Machine-learning estimates, not calculations

cubic RuAl(100)/tetragonal MgF₂(100) interface | ML-predicted r²SCAN+rVV10 (remark: this method failed a lab check: work of separation) | work of separation 0.88 J/m²
P63mc Ru7B3(11-20) on Fm-3m Mg2Sn(110) | ML-predicted r²SCAN+rVV10 (remark: this method failed a lab check: work of separation) | work of separation 3.18 J/m²
cubic YB₆(110)/half-Heusler LiAlSi(100) interface | ML-predicted r²SCAN+rVV10 (remark: this method failed a lab check: work of separation) | work of separation 2.3 J/m²
bcc V(111)/rhombohedral NiBr₂(0001) interface | ML-predicted r²SCAN+rVV10 (remark: this method failed a lab check: work of separation) | work of separation 0.73 J/m²